compound  space group  functional  remark  predicted E_g [eV]
triclinic C12H34N2Pr2O26P4  P-1  ML-DFT-HSE06  4f levels left out  5.91
Sr4Ta8Ge4Pd3Pt  Pnma  ML-DFT-HSE06  -  0.00
tetragonal Ag2KOsO6 (silver potassium osmium oxide)  P-42_1m  ML-DFT-HSE06  -  0.32
tetragonal Sr4GeSe5  I4  ML-G0W0 with spin-orbit coupling  -  3.32
rhombohedral VAl3Co4O12  R32  ML-DFT-HSE06  -  2.82
rhombohedral ErScB2O6  R-3  ML-DFT-HSE06  4f levels left out  6.67
hexagonal VAuO2 (vanadium gold oxide)  P6_3/mmc  ML-DFT-HSE06  -  0.17
orthorhombic Ga4AsP3  Amm2  ML-DFT-HSE06  -  1.93
triclinic C9H11N3S2  P-1  ML-DFT-HSE06  -  3.40
trigonal Pd3Hg2Ag6MgSe12  P-31m  ML-GW (G0W0 from HSE06)  -  0.25
tetragonal NaGaSe2 (sodium gallium selenide)  P-4m2  ML-DFT-HSE06  -  1.66
monoclinic Lu3Ba2GeO7  Cm  ML-DFT-HSE06  -  1.10
Cs2TiSe3  C2/m  ML-DFT-HSE06  -  2.33
monoclinic Rb2BaCd2O4 (rubidium barium cadmium oxide)  C2/m  ML-DFT-HSE06  -  2.58
monoclinic Rb2SrZn2O4 (rubidium strontium zinc oxide)  C2/m  ML-DFT-HSE06  -  3.42
Y5Si7Ir2Pt7Au2  Cm  ML-DFT-HSE06  -  0.00